amorphous Ag57In43 oxide was studied in ML-r2SCAN+rVV10 (remark: a learned potential made the glass), where its formation energy equals -1.2 eV/atom.
(TiO2)0.69(BaO)0.31 glass was studied in ML-r2SCAN+rVV10 (remark: a learned potential made the glass), where its formation energy equals -3.4 eV/atom.